Provenance: each value below was estimated by a machine-learned model emulating the named method, and none was calculated or measured. Some random noise has been added.

If ML-HSE06 is used for the nearest-neighbour configuration of Zr on the Be sublattice and interstitial S in BeO, the resulting binding energy (neutral pair relative to its separate neutral parts, positive if bound) is 5.55 eV.
Note that the ML-HSE06 binding energy (separated minus paired, all defects neutral) for Br at a site normally held by O as a nearest neighbour of one Ti atom in place of a host In atom in bixbyite In2O3 is about 0.06 eV.
Within the ML-HSE06 approximation, the neutral-pair binding energy for Cl substituting for S directly beside an adsorbed Nb atom in monolayer MoS2 takes the value 2.7 eV.
Next is the Ti_Ga substitutional defect next to the Be-on-Ga substitution in GaP, where ML-HSE06 puts the pair stabilization energy (energy saved by combining two neutral defects into a neutral complex) at 2.4 eV.
The ML-HSE06 data give the pair binding energy (energy of the isolated neutral defects minus that of the neutral pair) for the nearest-neighbour configuration of Sb on the O sublattice and substitutional Sb on the O site in rutile SnO2 as -0.58 eV.
Turning to the first-neighbour pair formed by the Ru interstitial and interstitial B in CeO2 (Fm-3m), the ML-HSE06 binding energy (drop in energy from two distant neutral defects to one neutral pair) amounts to 0.07 eV.
For the defect binding energy (pair and separate parts all uncharged, positive means bound) of the centre in CdTe resulting from the capture of one S atom in an interstitial position by a single Te vacancy, ML-HSE06 yields 4.0 eV.
For a system consisting of the centre in monolayer MoS2 resulting from the capture of an added vanadium atom on top of the layer by a vacant Mo site, the ML-HSE06 defect binding energy (pair and separate parts all uncharged, positive means bound) is 7.52 eV.
For one Cr atom in place of a host Ti atom and Na on the Ti sublattice side by side in rutile TiO2, the association energy (energy released on pairing, with all species neutral) expected from ML-HSE06 is 1.8 eV.
Checked the ML-HSE06 association energy (energy released on pairing, with all species neutral) for a vacancy on the Si sublattice with La substituting for Zr as its nearest neighbour in zircon, ZrSiO4 and got 0.25 eV.
The ML-HSE06 functional places the pair binding energy for a single Se atom replacing O and one Se atom in place of a host O atom side by side in MgO (Fm-3m) (remark: all defects neutral) at -0.5 eV.
